Y3HOsAu3F24 (P21) / ML-HSE06 / predicted band gap: 2.40 eV
Mn<sub>3</sub>Y<sub>2</sub>Br<sub>12</sub> (P622, #177), (0001) slab / ML-r²SCAN / ionization energy: 6.91 eV